Estimates, from a fitted model

Eu2BeSb2 / ML-estimated bulk modulus K / 36 GPa
In the case of KHo2PO6, the room-temperature ML-estimated zero-frequency dielectric constant is 11.6.